Machine-learning estimates for real and hypothetical materials:

We ran ML-DFT (r2SCAN) on Ir3Y3Si (Cmcm, no. 63) and found that its plasma frequency is 2.93 eV.
When HfZr7Ge8 (Cm) is calculated with ML-DFT (r2SCAN), the plasma frequency is 2.53 eV.
We ran ML-DFT (r2SCAN) on ScZrOs4 (F-43m) and found that its plasma frequency is 3.15 eV.
When FMg2Zn3 (Cmcm, no. 63) is calculated with ML-DFT (r2SCAN), the plasma frequency is 5.02 eV.